Surrogate-model predictions

Within ML-predicted r2SCAN+rVV10, ZrTe<sub>2</sub> (0001) on SiS<sub>2</sub> (100) (remark: this method failed a lab check: work of separation) is found to have a work of separation per unit area of 0.2 J/m².
LaRh<sub>2</sub> (111) on ScGe (010) was studied in ML-predicted r2SCAN+rVV10, where its work of separation per unit area equals 2.1 J/m².
Within ML-predicted r2SCAN+rVV10, P63/mmc Ta2GaC(0001) on C2/c ZnSiO3(100) (remark: this method failed a lab check: work of separation) is found to have a work of separation per unit area of 2.5 J/m².
Within ML-predicted r2SCAN+rVV10, β-W (110) on YAlO<sub>3</sub> (100) (remark: this method failed a lab check: work of separation) is found to have a work of separation per unit area of 2.6 J/m².
Cr<sub>2</sub>AlC (0001) on hexagonal CdS (0001)A was studied in ML-predicted r2SCAN+rVV10 (remark: this method failed a lab check: work of separation), where its work of separation per unit area equals 2.7 J/m².
SiTe<sub>2</sub> (10-10) on NiSb (0001) was studied in ML-predicted r2SCAN+rVV10, where its work of separation per unit area equals 2.4 J/m².
Mo<sub>3</sub>Al<sub>2</sub>C (100) on Nb<sub>2</sub>Se (001) was studied in ML-predicted r2SCAN+rVV10, where its work of separation per unit area equals 2.4 J/m².
Zn (0001) in contact with SrMoO<sub>3</sub> (110) (cubic perovskite type) was studied in ML-predicted r2SCAN+rVV10 (remark: this method has passed no lab check, and failed one on pairs that react), where its interface separation energy equals 0.9 J/m².
Within ML-predicted r2SCAN+rVV10, Pb (111) in contact with KTaO<sub>3</sub> (110) (cubic perovskite type) (remark: this method failed a lab check: a work of adhesion's change between two substrates) is found to have an interface separation energy of 0.4 J/m².
Pca21 CoAsS(010) on P-4m2 InGaP2(112) [zincblende (110)] was studied in ML-predicted r2SCAN+rVV10, where its work of separation per unit area equals 1 J/m².
LaSe (100) on BiSe<sub>2</sub> (10-1) was studied in ML-predicted r2SCAN+rVV10 (remark: this method failed a lab check: work of separation), where its work of separation per unit area equals 1.7 J/m².
MoSi<sub>2</sub> (101) on Cs<sub>2</sub>GeF<sub>6</sub> (111) was studied in ML-predicted r2SCAN+rVV10 (remark: this method failed a lab check: work of separation), where its work of separation per unit area equals 0.4 J/m².